Read every value below as a machine-learned estimate of what the stated method would give, not as a calculation or measurement. Some random noise has been added.

Question: For substitutional Co on the Ge site directly beside an extra Li atom between lattice sites in SiGe, ordered as zinc blende (the real alloy is random), what is the binding energy (energy released when two neutral defects form a neutral pair) in ML-estimated HSE06? Answer: about 1.8 eV.
With the ML-estimated HSE06 functional, the interstitial trapping energy (energy before capture minus energy after, neutral charge states throughout) for the dopant-decorated vacancy S2V in Si (Fd-3m) after capturing an extra Au atom between lattice sites works out to 3.74 eV.
[ML-estimated HSE06] The binding energy (neutral pair relative to its separate neutral parts, positive if bound) for a defect pair in Ge (Fd-3m) with Nb on the Ge sublattice next to Te on a host lattice site is 1.5 eV.
For the interstitial trapping energy (energy before capture minus energy after, neutral charge states throughout) for the Sb2V cluster in silicon after capturing an interstitial Sc atom, the ML-estimated HSE06 value is 2.5 eV.
ML-estimated HSE06 | one Nb atom in place of a host Ge atom as a nearest neighbour of substitutional Bi on the Si site in SiGe (F-43m) | binding energy (separated minus paired, all defects neutral) | about 1.2 eV
Estimated trap binding energy (last interstitial only, all species neutral, positive if trapped) for the vacancy-dopant cluster Te4V in Ge after capturing an interstitial Pt atom (ML-estimated HSE06): 0.88 eV.
In the ML-estimated HSE06 description of an extra Nb atom between lattice sites and Ag occupying one Si site side by side in SiGe (remark: all defects neutral), the pair binding energy is 2.2 eV.
The ML-estimated HSE06 data give the binding energy (separated minus paired, all defects neutral) for a complex of the Au_i defect and Nb at an interstitial site at nearest-neighbour separation in Ge (Fd-3m) as 1.0 eV.
